amorphous Sb13Si12Te75 was studied in an ML model of a learned potential, where its mass density (ρ) equals 5.4 g/cc.

Within an ML model of a learned potential, 81.6SiO2·11.7Al2O3·6.7TiO2 glass is found to have a mass density (ρ) of 2.3 g/cc.